| compound | space group | system | functional | result |
|---|---|---|---|---|
| Cr3Fe3SBr13 | Pna2_1 | - | ML-r2SCAN+rVV10 | CBM effective mass 10.8 mₑ |
| Sb2TiO5 | Pnma | - | ML-r2SCAN meta-GGA | CBM effective mass 1.89 mₑ |
| Al | Fm-3m | Ru in dilute solid solution | ML-r2SCAN meta-GGA | ΔH_sol (elemental solute reference) -1.84 eV |
| Nb | Im-3m | Rh in dilute solid solution | ML-r2SCAN meta-GGA | ΔH_sol (elemental solute reference) -1.41 eV |